## C12H22F6O10 in P-1
ML-r²SCAN + spin-orbit coupling results
valence-band spin-splitting energy: 0.0 meV

## N14H18O2 in P-1, #2
ML-r²SCAN + spin-orbit coupling results
valence-band spin-splitting energy: 0.0 meV

## Eu3Gd3TeO12 in Pbcn, #60
ML-r²SCAN + spin-orbit coupling results
valence-band spin-splitting energy: 0.0 meV

## Ba3In2MoO9 in C2/m, #12
ML-r²SCAN + spin-orbit coupling results
valence-band spin-splitting energy: 0.0 meV

## PbMg2F8 in I-42m, #121
ML-r²SCAN + spin-orbit coupling results
valence-band spin-splitting energy: 3.6 meV

## RbLiTiSe3 in C2/c, #15
ML-r²SCAN + spin-orbit coupling results
valence-band spin-splitting energy: 0.0 meV

## Ta4Ni5Sn5 in I-4, #82
ML-r²SCAN + spin-orbit coupling results
valence-band spin-splitting energy: 14.0 meV

## NpBr3 in Cmcm
ML-r²SCAN + spin-orbit coupling results
valence-band spin-splitting energy: 0.0 meV